Learned estimates of DFT results for real and hypothetical materials (not simulated directly)

ML-r2SCAN predicts that the (010) surface of C12H9CoO4 in C2/c (from the bulk band edges) has an IP of 5.09 eV. ML-r2SCAN on a learned potential's paths gives V migration by the interstitial mechanism in VCr3 in P4/mmm (path: the easiest) a migration barrier of 0.66 eV. ML-HSE06 gives Hg2Zn3GeP2Se4 in P-4m2 a high-frequency dielectric constant of 8.3. ML-r2SCAN predicts that Sr3ZnIn in Cmcm has a plasma frequency ωp of 3.01 eV. an ML model of a dielectric-dependent hybrid + SOC gives the calcium titanate/Ca0.5Pb0.5Sn0.5Ti0.5O3 interface, strained to CaZr0.5Ti0.5O3 (001) (remark: this method failed a lab check) a valence band offset (first layer relative to the second layer) of -1.10 eV. ML-r2SCAN+rVV10 gives amorphous Lu0.66Y0.2Ca0.14O1.43 (remark: a learned potential made the glass) an elastic modulus (E) of 109 GPa. ML-r2SCAN gives NbNiB2RuAu3 in Cmmm a rigidity modulus of 58 GPa. ML-r2SCAN gives crystalline Mo3Rh on amorphous ZrO2 (remark: a learned potential made the glass; this method failed a lab check) an effective metal work function of 4.07 eV. ML-r2SCAN predicts that Ba2 Mn2 Sr1 in Cmmm has an estimated VBM–CBM gap of 0.00 eV. ML-HSE06 gives Al1 O3 W1 in R3c a formation energy per atom of -2.31 eV per atom. ML-r2SCAN gives Mg1 Pt1 Sb4 in C2/c a formation energy per atom of -0.25 eV per atom. ML-r2SCAN+rVV10 predicts that amorphous Na46Ga34Ba20 oxide (remark: a learned potential made the glass) has a formation energy per atom (E_form) of -2.20 eV per atom.